This document contains no calculations or measurements, only machine-learned estimates of what each named method would give. Some random noise has been added.

Within ML-HSE, the binding energy (positive if they attract) (between neutral defects) for a pair made of an interstitial nickel atom and a carbon substitutional on hafnium in HfO₂ (hafnium(IV) oxide) (Pca2₁) comes to 2.7 eV.
For a system consisting of the Sc–vacancy complex (ScIn–VIn) in InP, the ML-HSE binding energy (neutral pair from neutral constituents, isolated defects minus complex) is 0.1 eV.
The ML-HSE value of the pair binding energy (energy released on pairing) for neutral pair from neutral constituents for substitutional hafnium on the zirconium site next to the lithium interstitial in zircon-type ZrSiO4 is 1.11 eV.
For the Eb (neutral defects, isolated defects minus complex) of C replacing Y paired with an interstitial Ru atom in cubic O3Y2, ML-HSE yields 4.35 eV.
System: Li on Cu's site next to Zr on Cu's site in Cu2O (Pn-3m); functional: ML-HSE; binding energy of the complex (neutral pair from neutral constituents, positive if bound): 1.1 eV.
The E_bind (neutral defects, energy released on pairing) that ML-HSE assigns to the As_{O}-Fe_{i} associate in cassiterite (stannic oxide) is about 1.8 eV.
